Surrogate-model predictions for real and hypothetical materials (not first-principles results).

With ML-r2SCAN+rVV10, we obtain for AgBiP2Se6 (R3, no. 146) an isotopically pure average lattice thermal conductivity at 300 K (r2SCAN, BTE) of 0.64 W/m·K.

Calculations on amorphous Ge53Si20Ti20Pd7 oxide with ML-r2SCAN with HSE06's shift (remark: a learned potential made the glass; this method failed a lab check) yield a predicted E_g (Tauc) of 4.69 eV.